C12H13NO8 (P-1), vacant O site (Va_O) by ML-r²SCAN+rVV10 with HSE06 band edges (remark: further charges may be stable) => acceptor ionization energy (0/1-) 3.35 eV
Cu2BeSiTe4 (I-42m), V on Cu's site by ML-r²SCAN+rVV10 with HSE06 band edges (remark: further charges may be stable) => acceptor ionization energy (0/1-) 0.78 eV
ordered Cd0.5Zn0.5Se (P-4m2), C-on-Se substitution (C_Se) by ML-HSE06 hybrid DFT (remark: further charges may be stable) => acceptor ionization energy (0/1-) 0.74 eV
Ca2P2S6 (P21/c), As-on-S substitution (As_S) by ML-HSE06 hybrid DFT (remark: further charges may be stable) => acceptor ionization energy (0/1-) 1.85 eV